# Values estimated by a neural network for real and hypothetical materials (not simulated directly)

formula & space group & functional & energy of cohesion [eV per atom] \\
\hline
tetragonal TaNbIn$_4$FeRuSe$_{12}$ & P4/nmm, No. 129 & ML-r²SCAN+rVV10 & 4.07 \\
monoclinic PdCu$_2$Sn$_2$ & C2/m, No. 12 & ML-r2SCAN & 3.83 \\
triclinic Na$_4$Cr$_2$Sn$_5$GeF$_{14}$ & P$\bar{1}$, No. 2 & ML-r2SCAN & 4.01 \\
Sr12H17N9 & P-4 & ML-r²SCAN+rVV10 & 3.50 \\
tetragonal Sc$_4$Se$_4$S & I4/m, No. 87 & ML-r²SCAN+rVV10 & 5.40 \\
Ca2Mg2Sn & Immm & ML-r2SCAN & 2.53 \\
orthorhombic KLiGd$_2$O$_4$ & Cmcm, No. 63 & ML-r2SCAN & 5.73 \\
monoclinic Ba$_2$Mg$_{10}$Sc$_{14}$Ti$_7$O$_{47}$ & P2$_1$, No. 4 & ML-r2SCAN & 6.53 \\
PtS & P4/nmm & ML-r2SCAN & 4.76 \\
orthorhombic Cs$_2$Zn$_3$ZrAs$_4$ & C222, No. 21 & ML-r²SCAN+rVV10 & 3.10 \\
monoclinic La$_6$Hf$_{12}$Al$_2$In$_4$Cu$_3$ & Cm, No. 8 & ML-r2SCAN & 5.01 \\
hexagonal Ca$_5$(CrO$_4$)$_3$ & P6$_3$/m, No. 176 & ML-r2SCAN & 5.51 \\
rhombohedral Y$_4$Sc$_3$S$_8$ & R$\bar{3}$m, No. 166 & ML-r2SCAN & 5.72 \\
orthorhombic Mn$_4$C$_2$As & Cmcm, No. 63 & ML-r2SCAN & 4.55 \\
monoclinic B$_6$H$_{16}$Cl$_2$In$_2$Pt & C2/c, No. 15 & ML-r²SCAN+rVV10 & 3.57 \\
monoclinic LiVF$_3$ & Cc, No. 9 & ML-r2SCAN & 4.79 \\